Rough figures, taken from calculations and perturbed at random

approximate HSE06 gives N on O's site next to Sr on La's site in hexagonal La2O3 (P-3m1) (remark: the host may rearrange around N_O–Sr_La(+1); the host may rearrange around N_O(+2)) a binding energy E<sub>b</sub> (> 0 is attractive) for (N<sub>O</sub>–Sr<sub>La</sub>)<sup>•</sup> from N<sub>O</sub><sup>••</sup> + Sr<sub>La</sub>′ of 0.65 eV.
approximate HSE06 gives the Cl<sub>O</sub>–V<sub>Al</sub> pair in alpha-alumina (R-3c) (remark: Cl_O–v_Al can rearrange into a lower defect; v_Al can rearrange into a lower defect) a binding energy E<sub>b</sub> (> 0 is attractive) for (Cl<sub>O</sub>–V<sub>Al</sub>)<sup>•</sup> from Cl<sub>O</sub><sup>•</sup> + V<sub>Al</sub><sup>×</sup> of 2.8 eV.
approximate HSE06 predicts that S on O's site next to interstitial O in monoclinic HfO2 (P21/c) (remark: S_O–O_i(+6) has rearranged away from the named sites; S_O–O_i(+6) may not be converged; the host may rearrange around S_O(+6); S_O(+6) may not be converged) has a binding energy E<sub>b</sub> (> 0 is attractive) for (S<sub>O</sub>–O<sub>i</sub>)<sup>••••••</sup> from S<sub>O</sub><sup>••••••</sup> + O<sub>i</sub><sup>×</sup> of 3.36 eV.
approximate HSE06 gives the Mg<sub>Si</sub>–C<sub>i</sub> pair in 4H-silicon carbide (P6<sub>3</sub>mc) (remark: Mg_Si–C_i can rearrange into a lower defect) a binding energy E<sub>b</sub> (> 0 is attractive) for Fermi energy at mid-gap of 1.57 eV.